Estimates, from a fitted model

# ML-estimated C11 [GPa]; ML-estimated Debye temperature [kelvins]; ML-estimated total thermal conductivity [W/(m K)]
BaC3IClF3 | 28.0 173 1.05
Yb3Au | 50 131 4.16
MoPt2C3 | 381 408 26.6
SnCd2 | 67 176 37.8
Nb0.88Mo0.12 | 259 274 42.4
Cd2Si | 107 273 7.4
Tb2Ti1.92Te0.08O7 | 337 516 1.90
Mn0.98Ni0.0098Sn0.0002Sr0.01CO3 | 222 525 4.01